Surrogate-model predictions

According to estimated HSE06, interstitial sulfur diffusion in LiTaO3 (R3c) (rhombohedral, charge -2) has a migration barrier of 1.23 eV.
According to ML-predicted HSE06, substitutional Sc on the Al site next to the Fe_Al substitutional defect in wurtzite AlN has a complex binding energy, Fe_Al(0) + Sc_Al(0) → Fe_Al–Sc_Al(0) of 0.05 eV.
According to surrogate HSE06, a complex of a Ga atom occupying a Si site and an O_Si substitution in 4H-SiC has a binding energy of the +1 complex of 1.18 eV.
At the ML-estimated HSE06 level, the Lu_Si-W_Hf complex in zircon-type HfSiO4 (remark: shallow levels aren't counted) shows a +1/0 ionization level above the VBM of 3.37 eV.